According to ML-PBEsol, Sc₄CuAl [Cm] has an intrinsic resistivity at 300 K of 127 micro-ohm cm.